ML-r²SCAN with HSE06's shift predicts that amorphous 65HfO2–17.5Y2O3–7.5La2O3–10SiO2 (mol%) (remark: a learned potential made the glass; this method failed a lab check) has an estimated E_g (Tauc) of 5.59 eV.

ML-r²SCAN with HSE06's shift predicts that amorphous 27.4Sc2O3–44.6SiO2–28GeO2 (mol%) (remark: a learned potential made the glass; this method failed a lab check) has an estimated E_g (Tauc) of 5.71 eV.

ML-r²SCAN with HSE06's shift gives amorphous Al0.6Si0.4O1.434N0.177 (remark: a learned potential made the glass; this method failed a lab check) an estimated E_g (Tauc) of 5.75 eV.

ML-r²SCAN with HSE06's shift gives amorphous 49Sc2O3–38Al2O3–13Lu2O3 (mol%) (remark: a learned potential made the glass; this method failed a lab check) an estimated E_g (Tauc) of 5.63 eV.

ML-r²SCAN with HSE06's shift predicts that amorphous 58.7GeO2–19.8B2O3–21.6SiO2 (mol%) (remark: a learned potential made the glass; this method failed a lab check) has an estimated E_g (Tauc) of 5.71 eV.

ML-r²SCAN with HSE06's shift predicts that amorphous 72.6HfO2–14Y2O3–13.4Al2O3 (mol%) (remark: a learned potential made the glass; this method failed a lab check) has an estimated E_g (Tauc) of 5.60 eV.

ML-r²SCAN with HSE06's shift predicts that amorphous Ge39Sb21Te19Se21 (remark: a learned potential made the glass; this method failed a lab check) has an estimated E_g (Tauc) of 0.44 eV.

ML-r²SCAN with HSE06's shift gives amorphous 49TiO2–42SiO2–9HfO2 (mol%) (remark: a learned potential made the glass; this method failed a lab check) an estimated E_g (Tauc) of 4.41 eV.